| crystal | symmetry | functional | modulus of elasticity in shear [GPa] |
|---|---|---|---|
| Tb₄Eu₂W₃Se₂S₂₀ | Pban, no. 50 | ML-r2SCAN | 25 |
| Ba₃Ge₂Sn₂ | Immm, no. 71 | ML-PBEsol | 19 |
| GaV2O6 | R-3m | ML-r²SCAN+U | 53 |
| Y₃C₂Sn | P3̄m1, no. 164 | ML-r2SCAN | 54 |
| Al₃Be₂Li₃ | Cmcm, no. 63 | ML-r2SCAN | 46 |
| La₂₀Mg₂Hg₃As₂₀S₅ | Pnma, no. 62 | ML-r2SCAN | 37 |
| C₆H₆BrClKNO₃S | P2₁/c, no. 14 | ML-r²SCAN+rVV10 | 7 |
| Mg₃Sc₄Mn | P4/nmm, no. 129 | ML-r2SCAN | 31 |